The numbers that follow are not calculations or measurements: all are machine-learned estimates of what the specified method would give. Some random noise has been added.

According to ML-estimated r2SCAN meta-GGA, the relaxed film-substrate work of separation for the Pb(001)/RuSi(110) (caesium chloride type) junction incorporating 4.2 atoms/nm² of sulfur (remark: not checked against measurements) equals about 0.5 J m⁻².
The attachment energy (one extra neutral interstitial joining a neutral cluster, positive if bound) that ML-estimated HSE06 hybrid DFT assigns to one sodium atom in an interstitial position attached to a monovacancy with four Al substituted in its first shell in diamond cubic Si (Fd-3m, no. 227) is 1.0 eV.
Within the ML-estimated HSE06 hybrid DFT approximation, the pairing energy (energy cost of separating the pair) for neutral defects for the Nb–Bi complex (Nb_Al–Bi_O) in θ-Al2O3 takes the value about 2.35 eV.
The table lists the ML-estimated HSE06 hybrid DFT binding energy (energy cost of separating the pair) for neutral defects for the Mg–S complex (Mg_B–S_N) in zinc-blende BN as about 4.5 eV.
Based on ML-estimated r2SCAN meta-GGA, the segregation energy (best interface site versus semiconductor bulk, negative values favour pile-up) for the bismuth-on-Si substitution at the interface of Ta₂Co on Si(111) (remark: an idealized interface) is estimated at about -1.4 eV.
The ML-estimated HSE06 hybrid DFT data give the binding energy (positive if they attract) (between neutral defects) for the Ru-Ba pair (Ru_i–Ba_Si) in diamond cubic silicon (#227) as about 2.7 eV.
With exchange and correlation described by ML-estimated r2SCAN meta-GGA, the segregation energy for tantalum at an interstitial site placed at the YSi (CrB type)-on-SiGe(001) interface (remark: an idealized interface) is about -2.91 eV.
With the ML-estimated HSE06 hybrid DFT functional, the interstitial trapping energy (energy before capture minus energy after, neutral charge states throughout) for a vacancy whose nearest neighbours include three C in elemental silicon-I after capturing interstitial silver works out to 4.8 eV.
We consider the Pb(111)-on-B-terminated ZrB₂(0001) (aluminium diboride type) interface carrying an amount of magnesium equivalent to 1.29 ML (remark: this method has passed no lab check, and failed one on pairs that react), for which the ML-estimated r2SCAN+rVV10 work of separation (relaxed, with the impurity staying on whichever surface gives the lower energy) is 1.9 J m⁻².
The entry for a-Al₀.₆Ti₀.₄O₁.₇ on Si(001) with sulfur substituting for Si at the interface (remark: an idealized interface; a learned potential made the glass) records the ML-estimated r2SCAN meta-GGA dopant segregation energy (best interface site relative to the semiconductor interior, negative if the interface is preferred) as -1.61 eV.
Our ML-estimated HSE06 hybrid DFT estimate of the complex binding energy (neutral pair from neutral constituents, > 0 is attractive) for the Ni–Cu complex (Ni$_{\mathrm{i}}$–Cu$_{\mathrm{Ge}}$) in zinc blende SiGe (F$\bar{4}$3m, cubic, ordered mixed crystal) is 1.85 eV.
